Machine-learning estimates, not calculations

wurtzite ZnO (P63mc), B on Zn's site next to interstitial H; ML-estimated HSE; pair binding energy (B_Zn• + Hᵢ• + 2 e⁻ ⇌ (B_Zn-Hᵢ)×, positive = bound): 0.08 eV
zinc blende gallium(III) antimonide, N-F pair (N_Sb–F_Sb); estimated HSE (remark: shallow levels aren't counted); E(+1/0) - E_VBM: 0.27 eV
diamond cubic elemental silicon (No. 227), Cu-Cu pair (Cuᵢ–Cuᵢ); estimated HSE; pair binding energy (Fermi level at the valence band maximum, positive = bound): -0.21 eV
monoclinic hafnium(IV) oxide (No. 14), K-F pair (Kᵢ–F_O); estimated HSE; pair binding energy (neutral pair from neutral constituents, positive = bound): 0.77 eV
anatase titanium(IV) oxide (No. 141), As–vacancy pair moving on the O sublattice, q = +1; surrogate r²SCAN; migration barrier: 2.17 eV
zinc-blende GaAs (F-43m), Al on Ga's site next to Zn on Ga's site; surrogate HSE; pair binding energy (neutral pair from neutral constituents, positive = bound): 0 eV
zinc blende ZnSe (No. 216), diffusion of interstitial Fe, q = +1; ML-predicted r²SCAN; migration barrier: 0.38 eV
β-Ga2O3 (C2/m), Mo on Ga's site next to interstitial O; estimated HSE (remark: shallow levels aren't counted); E(+3/+2) - E_VBM: 1.15 eV
4H-carborundum, Sc-Sb pair (Sc_Si–Sb_C); surrogate HSE; pair binding energy (Fermi level at the valence band maximum, positive = bound): 1.27 eV
zinc blende aluminium arsenide (No. 216), diffusion of interstitial Sn, q = +4; ML-predicted r²SCAN; migration barrier: 2.22 eV
wurtzite aluminium nitride (No. 186), Fe-Zn pair (Feᵢ–Zn_Al); ML-estimated HSE; pair binding energy (Fermi level at the conduction band minimum, positive = bound): 0.28 eV
monoclinic zirconium(IV) oxide (No. 14), Mg-Be pair (Mg_Zr–Be_Zr); surrogate HSE; pair binding energy (Be_Zr′′ + Mg_Zr′′ ⇌ (Be_Zr-Mg_Zr)′′′′, positive = bound): -0.42 eV
diamond-cubic germanium (No. 227), diffusion of interstitial Cu, q = +2; surrogate r²SCAN; migration barrier: 0.23 eV
sapphire (aluminum(III) oxide), vacancy-W pair (V_Al–W_Al); surrogate HSE; pair binding energy (W_Al••• + V_Al′ ⇌ (W_Al-V_Al)••, positive = bound): 2.26 eV
cubic diindium trioxide, Cu-S pair (Cuᵢ–S_O); surrogate HSE; pair binding energy (neutral pair from neutral constituents, positive = bound): 0.41 eV
zircon (ZrSiO₄), Sb-Li pair (Sb_Zr–Li_Zr); ML-predicted HSE (remark: shallow levels aren't counted); E_CBM - E(+2/+1): 6.33 eV